Learned estimates of DFT results (not calculations)

Formula  Space group  Case  Functional  Lattice thermal conductivity (c) [W/(m K)]
Ag2CdSiSe2S2  C2  at 300 K  ML-r²SCAN  0.4
Ca2Si3O8  Cm, monoclinic  T = 300 K  ML-r2SCAN+U  2.9
Mg2GeZnSe2S2  Fmm2, orthorhombic  T = 300 K  ML-r²SCAN  5
Ho4Na5Si4S16F  I-4, tetragonal  T = 300 K  ML-r²SCAN  0.6
Ca5Se3O2  R3m, rhombohedral  T = 300 K  ML-r2SCAN+rVV10  2.1
TlLiKCsS2  R-3m, rhombohedral  T = 300 K  ML-r2SCAN+rVV10  0.7
MnY2Se4  I-4  at 300 K  ML-r2SCAN+rVV10  1.2
Cs3Fe2S4  Pnma  at 300 K  ML-r2SCAN+rVV10  0.5
RbNd2NbO6  C2/m  at 300 K  ML-r²SCAN  4
AlMgLa3S7  Pmn21, orthorhombic  T = 300 K  ML-r2SCAN+rVV10  2.0
BiLaO3  P63cm, hexagonal  T = 300 K  ML-r²SCAN  4
In2ZnTe3S  P1, triclinic  T = 300 K  ML-r2SCAN+rVV10  4
GaScO3  Pm, monoclinic  T = 300 K  ML-r²SCAN  11
In6Zn3Tm2CaTe16  Ccc2, orthorhombic  T = 300 K  ML-r2SCAN+rVV10  1.0
Ca4SrS5  I4/mmm, tetragonal  T = 300 K  ML-r2SCAN+rVV10  9
Nd2CoSe2O14Te2  P-1, triclinic  T = 300 K  ML-r2SCAN+U  1.1